crystal  theory  interface energy E_int [J/m2]
AlGaN2(10-10) contacted by ScCu  ML-r²SCAN  -1.49